{"formula": "Al5P3Te3", "sg": "Cc", "case": "P on Te's site", "xc": "ML-r2SCAN with HSE06 band edges", "remark": "further charges may be stable", "(0/−1) defect level above the top of the valence band [eV]": 0.22}
{"formula": "Rb2PdF6", "sg": "Fm-3m, cubic", "case": "substitutional Se on the F site (SeF)", "xc": "ML-r2SCAN with HSE06 band edges", "remark": "further charges may be stable", "(+1/0) defect level above the top of the valence band [eV]": 2.10}
{"formula": "CsV2P5O16", "sg": "Pc", "xc": "ML-r2SCAN+U", "hole effective mass mp* [m_e]": 16.5}
{"formula": "B2O3(01−11) (trigonal boria structure)/TiN(001) interface", "xc": "ML-r2SCAN+rVV10 with HSE06 band edges", "n-type barrier height [eV]": 1.88}
{"formula": "LaZr2VO8", "sg": "I-42m, tetragonal", "xc": "ML-r²SCAN", "mean κ_lat at 300 K with no phonon–isotope scattering (r2SCAN phonon BTE) [W/mK]": 2.65}
{"formula": "amorphous In-Sn-Si (24 at.% Sn and 10 at.% Si, balance In)", "xc": "ML-r²SCAN", "remark": "a learned potential made the glass", "static k value": 25.6}
{"formula": "amorphous zinc tantalum lanthanum oxide (Ta/(Zn+Ta+La) = 0.17, La/(Zn+Ta+La) = 0.14)", "xc": "ML-r²SCAN", "remark": "a learned potential made the glass", "static k value": 17.4}
{"formula": "ordered Rb0.5Na1.5ZnBiH", "sg": "P-1, triclinic", "xc": "ML-r2SCAN+rVV10", "hole effective mass mp* [m_e]": 0.53}
{"formula": "pyrite-type zinc disulfide", "xc": "ML-HSE06", "ε∞": 6.79}
{"formula": "Mg14CoMnO16", "sg": "P4/mmm", "xc": "ML-r2SCAN+U", "electron band mass [m_e]": 25.3}
{"formula": "BaFeIrAs2", "sg": "I-4m2, tetragonal", "xc": "ML-r²SCAN", "intraband plasma frequency [eV]": 2.04}
{"formula": "amorphous Te55Ti18B18Zr9 oxide", "xc": "ML-r2SCAN+rVV10", "remark": "a learned potential made the glass", "formation energy per atom [eV atom⁻¹]": -1.91}
{"formula": "LuSc4AgMo2O13(100) surface", "sg": "P2_1/c, monoclinic", "case": "from the bulk band edges", "xc": "ML-r²SCAN", "VBM depth below vacuum [eV]": 4.71}
{"formula": "amorphous Se-Sb-Te (17 at.% Sb and 16 at.% Te, balance Se)", "xc": "ML-r2SCAN+D3", "remark": "a learned potential made the glass", "estimated gap without tail states [eV]": 1.02}
{"formula": "two-layer LuSeBr slab", "xc": "ML-r2SCAN+rVV10", "remark": "this method failed a lab check", "work of separation W_sep [J/m^2]": 0.224}
{"formula": "orthorhombic BaPd(010) on top of monoclinic Ta2O5(100), lattice match 2", "xc": "ML-r2SCAN+rVV10", "remark": "this method failed a lab check", "W_sep [J/m^2]": 0.95}
{"formula": "amorphous silicon boron germanium oxide (B/(Si+B+Ge) = 0.41, Ge/(Si+B+Ge) = 0.06)", "xc": "ML-r2SCAN+rVV10", "remark": "a learned potential made the glass", "mass density [g/cm3]": 2.16}
{"formula": "film of Al2O3 on InGaAs2", "xc": "ML-r2SCAN with hybrid band edges, after melting in r2SCAN", "remark": "this method failed a lab check", "ΔEc (barrier for electrons) [eV]": 3.04}
{"formula": "Rb2CrO4", "sg": "Fddd", "xc": "ML-r2SCAN+U and HSE06", "ε∞": 2.60}
{"formula": "KAl2SbO6(1-20) surface", "sg": "P1, triclinic", "xc": "ML-r2SCAN+rVV10", "VBM depth below vacuum [eV]": 5.79}
{"formula": "MgThN2", "sg": "I4_1/amd, tetragonal", "case": "substitutional Ta on the Th site (TaTh)", "xc": "an ML model of the study of a defect (r2SCAN, against HSE06's band edges)", "remark": "further charges may be stable", "E_f(defect) at EF = (EV + EC)/2 for the most favorable chemical potentials [eV]": 0.63}
{"formula": "CsTcF8", "sg": "P4/nmm", "xc": "ML-r²SCAN", "hole effective mass mp* [m_e]": 20.8}
{"formula": "Sr5Mg3", "sg": "I4/mcm, tetragonal", "xc": "ML-r²SCAN", "room-temperature resistivity [μΩ cm]": 43.7}
{"formula": "Pnma Sr2Ge(001) on Cmce Bi2TeO6(010)", "xc": "ML-r2SCAN+rVV10 with HSE06 band edges", "VBM of Sr2Ge relative to Bi2TeO6 [eV]": 2.51}